# A fitted model's guesses for materials that may not exist

When a film of TiTe2(0001) on SnO2(110) is calculated with ML-r2SCAN+rVV10 (remark: this method failed a lab check), the ideal work of separation (W_sep) is 0.37 J m⁻².
When a film of ScPO4(110) on Ca3SnO(110) is calculated with ML-r2SCAN+rVV10 (remark: this method failed a lab check), the ideal work of separation (W_sep) is 0.74 J m⁻².
When a film of LaB6(111) on PdCu3(111), lattice match 2 is calculated with ML-r2SCAN+rVV10 (remark: this method failed a lab check), the ideal work of separation (W_sep) is 2.42 J m⁻².
We ran ML-r2SCAN+rVV10 on P-3m1 Ta2C(0001) on F-43m ZnSe(100) (remark: this method failed a lab check) and found that its ideal work of separation (W_sep) is 2.72 J m⁻².
We ran ML-r2SCAN+rVV10 on a film of Ta(110) on FeS2(100) (remark: this method failed a lab check) and found that its ideal work of separation (W_sep) is 3.44 J m⁻².
We ran ML-r2SCAN+rVV10 on a film of LiPd(10-10) on Ca4Al6O13(100) (remark: this method failed a lab check) and found that its ideal work of separation (W_sep) is 1.15 J m⁻².
When a film of Na2PtO2(011) on LiCoO2(10-14), lattice match 2 is calculated with ML-r2SCAN+rVV10 (remark: this method failed a lab check), the ideal work of separation (W_sep) is 1.06 J m⁻².
When a film of CdTe(110) on CuCrO2(1-102) is calculated with ML-r2SCAN+rVV10 (remark: this method failed a lab check), the ideal work of separation (W_sep) is 0.57 J m⁻².